1. Ca2IrO4 in P-62m: ML-r²SCAN plasma energy 1.19 eV
2. Al3Cr3O8 in Fd-3m: ML-r²SCAN plasma energy 1.40 eV
3. Au3 Rh1 Si4 Sr2 in P-4m2: ML-r2SCAN+rVV10 plasma energy 4.75 eV
4. rhodium diphosphide in Pa-3: ML-r2SCAN, from the Fermi surface mean intraband plasma frequency 3.36 eV